Surrogate-model predictions

wurtzite GaN (P63mc), Mg on Ga's site next to interstitial Cr; ML-estimated HSE; binding energy Eb (isolated defects minus complex) for (Mg_Ga-Crᵢ)• formed from Mg_Ga′ + Crᵢ••: 1.49 eV
wurtzite aluminum nitride, nearest-neighbor Be_Al–Te_N pair; ML-estimated HSE; binding energy Eb (isolated defects minus complex) for Fermi level at the conduction band minimum: 1.46 eV
2H-molybdenum disulphide, nearest-neighbor Mn_Mo–P_S pair; ML-predicted HSE; binding energy Eb (isolated defects minus complex) for (Mn_Mo-P_S)× formed from Mn_Mo• + P_S′: 0.71 eV
monoclinic HfO2 (P21/c), Si on O's site next to W on Hf's site; ML-predicted HSE; binding energy Eb (isolated defects minus complex) for (Si_O-W_Hf)•• formed from Si_O• + W_Hf•: 1.64 eV
HfSiO4 (I41/amd), interstitial C next to interstitial H; ML-predicted HSE; binding energy Eb (isolated defects minus complex) for (Cᵢ-Hᵢ)′ formed from Cᵢ′′ + Hᵢ•: 2.89 eV
zinc-blende aluminum arsenide, nearest-neighbor Zr_Al–Niᵢ pair; ML-estimated HSE (remark: shallow levels aren't counted); E(-/0) - E_VBM: 1.98 eV
α-aluminum oxide, nearest-neighbor F_O–Li_Al pair; surrogate HSE; binding energy Eb (isolated defects minus complex) for (F_O-Li_Al)× formed from F_O• + Li_Al′: 1.18 eV
rutile titania, nearest-neighbor W_Ti–Naᵢ pair; surrogate HSE (remark: shallow levels aren't counted); E(+/2+) - E_VBM: 3.05 eV
ordered Hf₀.₅Zr₀.₅O₂ (Pc), nearest-neighbor Sr_Hf–Naᵢ pair, modeled as an ordered alloy; estimated HSE (remark: shallow levels aren't counted); E(3-/-) - E_VBM: 5.45 eV
beta-gallium(III) oxide (C2/m), nearest-neighbor Clᵢ–Feᵢ pair; ML-predicted HSE; binding energy Eb (isolated defects minus complex) for (Clᵢ-Feᵢ)••• formed from Clᵢ• + Feᵢ••: -0.4 eV
SiC (F-43m), Cr migration by the interstitial mechanism, 3C, charge 0; ML-predicted r²SCAN; migration barrier: 3.23 eV
diamond-cubic carbon (Fd-3m), diffusion of the Pd_C-V_C complex, charge state 0; estimated HSE; migration barrier: 8.61 eV
c-indium(III) oxide, nearest-neighbor Si_In–Naᵢ pair; ML-estimated HSE; binding energy Eb (isolated defects minus complex) for Fermi level at the host's own trapped hole's level: 0.08 eV
β-silicon nitride, nearest-neighbor Ga_Si–Si_N pair; ML-predicted HSE; binding energy Eb (isolated defects minus complex) for (Ga_Si-Si_N)•• formed from Ga_Si× + Si_N••: 3.4 eV
baddeleyite (zirconium dioxide), nearest-neighbor Y_Zr–Zrᵢ pair; ML-HSE; binding energy Eb (isolated defects minus complex) for (Y_Zr-Zrᵢ)× formed from Y_Zr′ + Zrᵢ•: 0.49 eV
CuAu-type In₀.₅Ga₀.₅As, nearest-neighbor Zr_Ga–V_As pair, modeled as an ordered alloy; ML-HSE (remark: shallow levels aren't counted); E_CBM - E(0/+): 0.19 eV
bulk 2H-tungsten disulphide (P6₃/mmc), Lu diffusing interstitially, charge state +1; estimated r²SCAN; migration barrier: 1.43 eV
zinc telluride (ZnTe) (F-43m), nearest-neighbor Sc_Zn–Crᵢ pair; ML-estimated HSE; binding energy Eb (isolated defects minus complex) for Fermi level at the valence band maximum: -0.33 eV
tetragonal STO (I4/mcm), nearest-neighbor K_Sr–Na_Sr pair; ML-estimated HSE (remark: shallow levels aren't counted); E(2-/-) - E_VBM: 0.49 eV
cuprite (copper(I) oxide), nearest-neighbor N_O–V_Cu pair; surrogate HSE (remark: shallow levels aren't counted); E(-/0) - E_VBM: 0.96 eV
fluorite calcium fluoride, nearest-neighbor In_Ca–Hᵢ pair; ML-estimated HSE; binding energy Eb (isolated defects minus complex) for (In_Ca-Hᵢ)× formed from In_Ca• + Hᵢ′: 1.56 eV
zinc-blende SiGe (F-43m), La on Si's site next to P on Si's site, an ordered alloy; ML-estimated HSE; binding energy Eb (isolated defects minus complex) for (La_Si-P_Si)• formed from La_Si× + P_Si•: 0.27 eV
h-boron nitride (P63/mmc), zinc substituting for boron complexed with a boron vacancy; estimated HSE; binding energy Eb (isolated defects minus complex) for neutral pair from neutral constituents: 3.06 eV
diamond cubic Si (Fd-3m), Mg on Si's site next to interstitial Fe; estimated HSE; binding energy Eb (isolated defects minus complex) for (Mg_Si-Feᵢ)× formed from Mg_Si′ + Feᵢ•: 1.42 eV
IGZO (InGaZnO₄) (P2/m), nearest-neighbor Al_Zn–Zn_Ga pair, modeled as an ordered alloy; surrogate HSE; binding energy Eb (isolated defects minus complex) for (Al_Zn-Zn_Ga)× formed from Al_Zn• + Zn_Ga′: 0.44 eV
α-quartz SiO2 (P3221), Hf on Si's site next to Y on Si's site; ML-predicted HSE; binding energy Eb (isolated defects minus complex) for (Hf_Si-Y_Si)′ formed from Hf_Si× + Y_Si′: -0.07 eV
α-quartz GeO2 (P3121), N on O's site next to interstitial Na; surrogate HSE; binding energy Eb (isolated defects minus complex) for neutral pair from neutral constituents: 3.06 eV
diamond-cubic germanium, nearest-neighbor Te_Ge–Naᵢ pair; ML-estimated HSE; binding energy Eb (isolated defects minus complex) for (Te_Ge-Naᵢ)••• formed from Te_Ge•• + Naᵢ•: -0.54 eV
alpha-stannous oxide, nearest-neighbor In_Sn–Sb_Sn pair; ML-predicted HSE; binding energy Eb (isolated defects minus complex) for neutral pair from neutral constituents: 0.85 eV
GaSb (F-43m), Ru migration by the interstitial mechanism, zinc-blende, charge +2; ML-HSE; migration barrier: 1.1 eV
cubic Sc2O3 (Ia-3), Mg on Sc's site next to interstitial Li; ML-predicted HSE; binding energy Eb (isolated defects minus complex) for neutral pair from neutral constituents: 5.38 eV